Machine-learning estimates, not calculations

Q: What does estimated r²SCAN+rVV10 give for YGe₃(021) with a Ti₂GaN(0001) overlayer?
A: The work of separation per unit area is 3.66 J/m^2.

Task: estimate the estimated r²SCAN+rVV10 result for P63mc CdSe(11-20) on I4/mmm Bi2O2Te(112).
Answer: work of separation per unit area 0.36 J/m^2

Task: estimate the estimated r²SCAN+rVV10 result for an Al(111) coating on OsB₂(110) (remark: this method has passed no lab check, and failed one on pairs that react).
Answer: interface separation energy 2.73 J/m^2

Q: What does estimated r²SCAN+rVV10 give for monoclinic HfZrO₄(001) [ferroelectric hafnia (100)] with a Sr₄As₂O(001) overlayer?
A: The work of separation per unit area is 1.28 J/m^2.

Q: What does estimated r²SCAN+rVV10 give for TiSi₂(010) [Cmcm] with a BaPd(010) overlayer?
A: The work of separation per unit area is 1.51 J/m^2.

Task: estimate the estimated r²SCAN+rVV10 result for a Sn(100) coating on NbSi₂(0001) (remark: this method has passed no lab check, and failed one on pairs that react).
Answer: interface separation energy 1.86 J/m^2

Q: What does estimated r²SCAN+rVV10 give for TaNi₃(001) with a Pd₄Se(100) overlayer?
A: The work of separation per unit area is 4 J/m^2.

Task: estimate the estimated r²SCAN+rVV10 result for a La(111) coating on HfN(001) (remark: this method has passed no lab check, and failed one on pairs that react).
Answer: interface separation energy 2.28 J/m^2

Q: What does estimated r²SCAN+rVV10 give for ScAl₃C₃(10-12) with an In(101) overlayer (remark: this method failed a lab check: work of separation)?
A: The work of separation per unit area is 1.68 J/m^2.

Q: What does estimated r²SCAN+rVV10 give for IrO₂(110) with a Ni₃Sn₄(001) overlayer?
A: The work of separation per unit area is 2.31 J/m^2.

Q: What does estimated r²SCAN+rVV10 give for P-3m1 PtSe2(0001) on Cmc21 MoP2(111)?
A: The work of separation per unit area is 0.63 J/m^2.

Q: What does estimated r²SCAN+rVV10 give for hexagonal GaN(10-10) with a Nb₂Se₃(10-1) overlayer (remark: this method failed a lab check: work of separation)?
A: The work of separation per unit area is 0.56 J/m^2.

Q: What does estimated r²SCAN+rVV10 give for SmSF(001) with a Sc₃InN(100) overlayer (remark: this method failed a lab check: work of separation)?
A: The work of separation per unit area is 1.91 J/m^2.

Q: What does estimated r²SCAN+rVV10 give for Ni₂B(101) with a TmIn₃(111) overlayer?
A: The work of separation per unit area is 3.06 J/m^2.

Q: What does estimated r²SCAN+rVV10 give for ferroelectric orthorhombic HfO₂(110) with a Ge(110) overlayer?
A: The work of separation per unit area is 1.09 J/m^2.

Task: estimate the estimated r²SCAN+rVV10 result for rhombohedral BaTiO₃(11-20) with a LaCu₂(10-11) overlayer (remark: this method failed a lab check: work of separation).
Answer: work of separation per unit area 1.52 J/m^2

Q: What does estimated r²SCAN+rVV10 give for C2/m CoGe(100) on I4122 CdAs2(110) (remark: this method failed a lab check: work of separation)?
A: The work of separation per unit area is 1.48 J/m^2.

Task: estimate the estimated r²SCAN+rVV10 result for Ta₂Si(211) with a Ti₃InN(111) overlayer.
Answer: work of separation per unit area 4.06 J/m^2

Q: What does estimated r²SCAN+rVV10 give for CrB₄(101) with an Ir₂P(100) overlayer?
A: The work of separation per unit area is 4.93 J/m^2.

Q: What does estimated r²SCAN+rVV10 give for a Mg(0001) coating on rutile-structured TiO₂(100) (remark: this method failed a lab check: a work of adhesion's change between two substrates)?
A: The interface separation energy is 1.27 J/m^2.

Task: estimate the estimated r²SCAN+rVV10 result for NbPd₃(112) with a Ni₃S₂(21-31) overlayer.
Answer: work of separation per unit area 2.08 J/m^2

Task: estimate the estimated r²SCAN+rVV10 result for LaNi₂(111) with an Ir(100) overlayer.
Answer: work of separation per unit area 4.11 J/m^2

Q: What does estimated r²SCAN+rVV10 give for Ni₂Ge(001) with a ScRh₃(100) overlayer?
A: The work of separation per unit area is 3.86 J/m^2.

Q: What does estimated r²SCAN+rVV10 give for Ni₂Ge(100) with a TiSe₂(0001) overlayer?
A: The work of separation per unit area is 1.05 J/m^2.

Task: estimate the estimated r²SCAN+rVV10 result for Fm-3m ZrN(100) on Pm-3m Na3OCl(110) (remark: this method failed a lab check: work of separation).
Answer: work of separation per unit area 0.84 J/m^2

Q: What does estimated r²SCAN+rVV10 give for Pb(111) on Li-ended LiAlO2(101) (γ-LiAlO2 structure) (remark: this method failed a lab check: a work of adhesion's change between two substrates)?
A: The interface separation energy is 0.35 J/m^2.

Q: What does estimated r²SCAN+rVV10 give for TbHg(100) with a TaN(10-10) [P-62m] overlayer?
A: The work of separation per unit area is 3.86 J/m^2.

Q: What does estimated r²SCAN+rVV10 give for TiN(100) with a Ta₂B(101) overlayer?
A: The work of separation per unit area is 3.53 J/m^2.

Q: What does estimated r²SCAN+rVV10 give for SnSe(010) [Cmcm] with a SrF₂(111) overlayer?
A: The work of separation per unit area is 0.28 J/m^2.

Task: estimate the estimated r²SCAN+rVV10 result for Pm-3m ScPt(110) on P63/mmc Co(10-10).
Answer: work of separation per unit area 3.27 J/m^2

Q: What does estimated r²SCAN+rVV10 give for P63/mmc TaS2(0001) on P4/mbm YB4(110)?
A: The work of separation per unit area is 1.92 J/m^2.

Task: estimate the estimated r²SCAN+rVV10 result for Pm-3m AuZn(110) on P-31c Ti3O(0001).
Answer: work of separation per unit area 3.84 J/m^2